Values estimated by a neural network:

Calculations on ZrSe2 monolayer contacted by WSi2(110) with ML-r2SCAN+rVV10 yield an unrelaxed work of adhesion of 0.95 J m⁻². Calculations on Ba2CrH7 (C2/c) with ML-HSE06 yield a predicted electronic band gap of 4.18 eV. Calculations on NbIr3 on CdZnTe2(001) with ML-r2SCAN with HSE06 band edges (remark: this method failed a lab check) yield a ΦBn of 0.96 eV. Calculations on amorphous cobalt-zirconium-boron (79 at.% Co, 10 at.% Zr and 11 at.% B) with ML-r2SCAN (remark: a learned potential made the glass; the modulus is about 15% above a fully relaxed glass's) yield an elastic modulus (E) of 151 GPa. Calculations on CuZn2AlSe4 (I-42m) with ML-r2SCAN (remark: without LO-TO splitting) yield a highest phonon wavenumber at q = 0 (without LO–TO splitting) of 352 1/cm. Calculations on Ce3AsIrS (P3m1) with ML-r2SCAN+rVV10 yield a formation enthalpy of -1.59 eV per atom. Calculations on amorphous Si26B13.4O37.6N23 with ML-r2SCAN+rVV10 (remark: a learned potential made the glass) yield an elastic modulus (E) of 102 GPa. Calculations on CoGaSn (F-43m) with ML-r2SCAN, from the Fermi surface yield an average plasma frequency ωp of 6.36 eV. Calculations on a tetragonal BaO2(110)/chalcopyrite-type CuPN2(100) stack with ML-r2SCAN+rVV10 with HSE06 band edges yield a hole barrier from the film into the substrate of -0.79 eV. With ML-r2SCAN on a learned potential's paths, we obtain for Ge migration by the interstitial mechanism in PtGe2 (Pnnm) (path: the easiest) a migration barrier of 0.27 eV. With ML-r2SCAN+rVV10, we obtain for CsLi2CuSe2 (I4/mmm) a hole effective mass mp* of 1.17 m₀. With ML-r2SCAN with hybrid band edges, we obtain for Lu0.8Si0.2O1.6 on GaN (remark: a learned potential made the glass; this method failed a lab check) a conduction band offset (insulator relative to the semiconductor) of 1.96 eV.